Within ML-r2SCAN, a CuGdOs$_3$Si$_3$(0 0 1) slab (P4/nmm) is found to have a work function of 3.07 eV.